Machine-learning estimates, not calculations

Task: estimate the ML-estimated r2SCAN+rVV10 result for hexagonal PdTe(10-11) grown on orthorhombic Cs2Se3(110) (remark: this method failed a lab check: work of separation).
Answer: work of separation per unit area 0.55 J/m^2

Q: What does ML-estimated r2SCAN+rVV10 give for tetragonal K2HgO2(001) grown on hexagonal Li3As(10-11)?
A: The work of separation per unit area is 0.87 J/m^2.

Q: What does ML-estimated r2SCAN+rVV10 give for cubic LuRh2(100) grown on rhombohedral PdCoO2(0001)?
A: The work of separation per unit area is 4.28 J/m^2.

Task: estimate the ML-estimated r2SCAN+rVV10 result for rhombohedral Bi3Se4(0001) grown on stannite-type Ag2ZnSnS4(001) (remark: this method failed a lab check: work of separation).
Answer: work of separation per unit area 0.35 J/m^2

Task: estimate the ML-estimated r2SCAN+rVV10 result for orthorhombic BiTaO4(010) grown on monoclinic AlGa3N4(010) [wurtzite (11-20)].
Answer: work of separation per unit area 1.34 J/m^2

Q: What does ML-estimated r2SCAN+rVV10 give for orthorhombic Y3TaO7(010) grown on orthorhombic Bi2SiO5(100)?
A: The work of separation per unit area is 1.54 J/m^2.

Task: estimate the ML-estimated r2SCAN+rVV10 result for Pnnm FeP2(101) on I41/a SrWO4(001).
Answer: work of separation per unit area 0.68 J/m^2

Q: What does ML-estimated r2SCAN+rVV10 give for orthorhombic Ag3Sn(100) grown on rhombohedral RbSmO2(0001) (remark: this method failed a lab check: work of separation)?
A: The work of separation per unit area is 0.37 J/m^2.

Q: What does ML-estimated r2SCAN+rVV10 give for P6/mmm YCu5(10-10) on I4/mcm Cr5B3(101)?
A: The work of separation per unit area is 3.91 J/m^2.

Q: What does ML-estimated r2SCAN+rVV10 give for cubic Fe(111) grown on CrSi2-type NbGe2(10-10)?
A: The work of separation per unit area is 3.83 J/m^2.

Task: estimate the ML-estimated r2SCAN+rVV10 result for tetragonal Sn(110) grown on cubic HoTl(110).
Answer: work of separation per unit area 1.69 J/m^2

Q: What does ML-estimated r2SCAN+rVV10 give for hexagonal Tc(10-11) grown on fcc Cu(110)?
A: The work of separation per unit area is 3.93 J/m^2.

Q: What does ML-estimated r2SCAN+rVV10 give for Fm-3m Au(111) on C2/m BiSe2(100) (remark: this method failed a lab check: work of separation)?
A: The work of separation per unit area is 0.79 J/m^2.

Q: What does ML-estimated r2SCAN+rVV10 give for trigonal Si3N4(10-10) grown on orthorhombic CaTiO3(100)?
A: The work of separation per unit area is 2.67 J/m^2.

Q: What does ML-estimated r2SCAN+rVV10 give for CuAu(101) on top of Li3PO4(010) (lithiophosphate type) (remark: this method failed a lab check: a work of adhesion's change between two substrates)?
A: The interface separation energy is 0.59 J/m^2.

Q: What does ML-estimated r2SCAN+rVV10 give for hexagonal Nb4AlC3(0001) grown on trigonal CaMg2N2(0001) (remark: this method failed a lab check: work of separation)?
A: The work of separation per unit area is 1.37 J/m^2.

Task: estimate the ML-estimated r2SCAN+rVV10 result for bcc Cr(100) grown on cubic GaP(100) (remark: this method failed a lab check: work of separation).
Answer: work of separation per unit area 2.8 J/m^2

Task: estimate the ML-estimated r2SCAN+rVV10 result for Cmcm ScSi(010) on I-42m Ag2BaGeS4(110) (remark: this method failed a lab check: work of separation).
Answer: work of separation per unit area 1.39 J/m^2

Q: What does ML-estimated r2SCAN+rVV10 give for Im-3m Cr(100) on Fm-3m SrS(100) (remark: this method failed a lab check: work of separation)?
A: The work of separation per unit area is 0.81 J/m^2.

Q: What does ML-estimated r2SCAN+rVV10 give for face-centered cubic Pd(111) grown on hexagonal AuSn(10-11)?
A: The work of separation per unit area is 3.01 J/m^2.

Task: estimate the ML-estimated r2SCAN+rVV10 result for P63/mmc Ti2InN(0001) on Pm-3m CsCl(100) (remark: this method failed a lab check: work of separation).
Answer: work of separation per unit area 0.87 J/m^2

Task: estimate the ML-estimated r2SCAN+rVV10 result for A15 Nb3Au(100) grown on cubic antiperovskite K3OI(110) (remark: this method failed a lab check: work of separation).
Answer: work of separation per unit area 0.52 J/m^2

Task: estimate the ML-estimated r2SCAN+rVV10 result for orthorhombic SiSe2(110) grown on cubic Si(100).
Answer: work of separation per unit area 0.4 J/m^2

Task: estimate the ML-estimated r2SCAN+rVV10 result for face-centered cubic Th(100) grown on face-centered cubic Pt(111).
Answer: work of separation per unit area 5.08 J/m^2